All results below come from a machine-learned surrogate that estimates what the named method would give; none is a calculation or measurement. Some random noise has been added.

Applied to the amorphous Al₀.₉Mg₀.₁O₁.₄₅/SiGe (001) heterointerface hosting a single sulfur atom replacing Si (remark: an idealized interface; a learned potential made the glass), ML-estimated r2SCAN meta-GGA gives the segregation energy (energy change on moving the dopant from inside the semiconductor to its most stable interface site) as -1.4 eV.
Modelling indium occupying one Si site at the interface between ErBi (relaxed from COD 1539423) and Si (111) (remark: an idealized interface) with ML-estimated r2SCAN meta-GGA, one finds that the dopant segregation energy (best interface site relative to the semiconductor interior, negative if the interface is preferred) is -0.8 eV.
The ML-estimated r2SCAN meta-GGA result for the dopant segregation energy (best interface site relative to the semiconductor interior, negative if the interface is preferred) of an interface between amorphous Al₂Ti₂O₇ and Si (001) containing an extra molybdenum atom between lattice sites (remark: an idealized interface; a learned potential made the glass) is about 0.3 eV.
Next is an interface between YGa₆ and Si (001) containing an interstitial tungsten atom (remark: an idealized interface), where ML-estimated r2SCAN meta-GGA puts the segregation energy per atom (most stable interface position minus a position inside the semiconductor) at -1.5 eV.
ML-estimated r2SCAN meta-GGA predicts the segregation energy for one oxygen atom in an interstitial position at the C₄₉-TiSi₂/SiGe (001) interface (remark: an idealized interface) to be about -0.9 eV.
The ML-estimated r2SCAN meta-GGA functional places the segregation energy for scandium at an interstitial site at the junction of HfGe and Si (110) (remark: an idealized interface) at about -2.60 eV.
This section concerns the Hf_i defect at the junction of amorphous Sc₀.₉Al₀.₁O₁.₅ and Si (001) (remark: an idealized interface; a learned potential made the glass), whose bulk-to-interface segregation energy in ML-estimated r2SCAN meta-GGA is -4.3 eV.
With the ML-estimated r2SCAN meta-GGA functional, the segregation energy (best interface site versus semiconductor bulk, negative values favour pile-up) for the Y₃Si₅ (AlB2 type with ordered vacancies)/SiGe (001) interface with nitrogen occupying one Si site (remark: an idealized interface) works out to about -2.3 eV.
The ML-estimated r2SCAN meta-GGA functional places the interfacial dopant segregation energy for a single manganese interstitial where amorphous Ta₀.₉Nb₀.₁O₂.₅ meets Si (001) (remark: an idealized interface; a learned potential made the glass) at about -0.04 eV.
The ML-estimated r2SCAN meta-GGA prediction for the segregation energy per dopant atom of chlorine at an interstitial site at the boundary between Si (110) and a film of CoSi (FeSi type) (remark: an idealized interface) is -3.8 eV.
Based on ML-estimated r2SCAN meta-GGA, the best-site segregation energy (interface minus semiconductor interior) for the Sn_Si substitutional defect at the junction of HfGe (FeB type) and Si (110) (remark: an idealized interface) is estimated at -0.7 eV.
The ML-estimated r2SCAN meta-GGA data give the segregation energy (final minus initial energy as the dopant leaves the semiconductor interior for the best interface site) for substitutional indium on the Si site at the Si (001) face beneath a layer of ZrGe (FeB type) (remark: an idealized interface) as about -1.64 eV.
The ML-estimated r2SCAN meta-GGA data give the segregation energy per dopant atom for substitutional bismuth at the buried interface of CaSi (CrB type)-covered Ge (110) (remark: an idealized interface) as about -1.1 eV.
With ML-estimated r2SCAN meta-GGA, the minimum segregation energy (interface minus semiconductor interior, at the most favourable site) for one tantalum atom in an interstitial position sitting between the YB₂ film and the Si (111) surface (remark: an idealized interface) is -1.2 eV.
